Estimates, from a fitted model

Columns: ML-estimated formation enthalpy [eV atom⁻¹]; ML-estimated shear modulus [GPa]
RuGe$_2$O$_6$ is -1.66, 102
La2GeCl2 is -1.95, 18.5
Ti$_2$NiTe is -0.61, 50
RhCa$_3$ is -0.31, 14.3
Nb$_3$In$_8$Co$_3$ is -0.15, 57
BaPTe$_3$ is -0.87, 11.4
RbLuRu$_3$O$_8$ is -1.82, 54
Ag$_2$Cu$_3$ is 0.04, 36.8
SiF2 is -2.71, 8.8
Pm$_2$Mg$_6$V$_4$O$_{19}$ is -3.00, 60
Rb$_2$P is -0.46, 8.2
InCl$_3$ is -1.40, 7.8
Zr2N is -1.41, 85
S4Ti11 is -0.93, 63
Mg$_3$SnP$_2$O$_{10}$ is -2.77, 60
AgBrHg$_4$ is -0.23, 10.1